Estimated by a model fitted to DFT

ML-estimated r²SCAN+rVV10 predicts that Ir(110) (Fm-3m) deposited on Pt(111) (Fm-3m) has an interface separation energy of 4.65 J/m2.
ML-estimated r²SCAN+rVV10 gives I-42d MgGeAs2(001) on Pnma YCuS2(100) an interface separation energy of 0.96 J/m2.